{"formula": "MnGa2PdRh2", "sg": "C2/m, no. 12", "xc": "ML-r2SCAN meta-GGA", "elastic constant (C33) [GPa]": 277}
{"formula": "CaLa11Y15Ga7Ni7", "sg": "Cmc21, no. 36", "xc": "ML-r2SCAN meta-GGA", "elastic constant (C33) [GPa]": 76}
{"formula": "Ca10Al3BTe2", "sg": "Cm, no. 8", "xc": "ML-r2SCAN meta-GGA", "elastic constant (C33) [GPa]": 54}
{"formula": "NdOCl", "sg": "P4/nmm", "xc": "ML-r2SCAN meta-GGA", "elastic constant (C33) [GPa]": 95}
{"formula": "Hf3GaC", "sg": "Cmcm, no. 63", "xc": "ML-r2SCAN meta-GGA", "elastic constant (C33) [GPa]": 318}
{"formula": "Li2PtIn8", "sg": "P4/mmm, no. 123", "xc": "ML-r2SCAN meta-GGA", "elastic constant (C33) [GPa]": 75}
{"formula": "La2Ni2Cu3", "sg": "C2/m", "xc": "ML-r2SCAN meta-GGA", "elastic constant (C33) [GPa]": 121}
{"formula": "Y8Zn", "sg": "I4/m, no. 87", "xc": "ML-r2SCAN meta-GGA", "elastic constant (C33) [GPa]": 60}